{"formula": "orthorhombic SrCaGe2", "sg": "#26", "xc": "ML-r²SCAN", "DOS(E_F) [per eV per atom]": 0.32}
{"formula": "tetragonal Cr2FePt9", "sg": "#123", "xc": "ML-r²SCAN", "R(450 nm) [%]": 64}